Rough figures, taken from calculations and perturbed at random

formula	symmetry	case	functional	remark	donor level (+1/0) above E_v [eV]
bixbyite In2O3	Ia-3	Mg on In's site next to Mo on In's site	approximate DFT-HSE06	at or just beyond a band edge in HSE06	2.89